Surrogate-model predictions

When Fe at a site normally held by Si paired with an extra Li atom between lattice sites at nearest-neighbour distance in 4H-SiC is calculated with surrogate HSE06 (remark: shallow levels aren't counted), the ε(0/-1) referenced to the valence band edge is 2.29 eV.
When a Hf vacancy next to a Cu atom at an interstitial site in monoclinic HfO2 in P21/c is calculated with ML-HSE06 (remark: shallow levels aren't counted), the thermodynamic +2/+1 level above the valence band is 0.94 eV.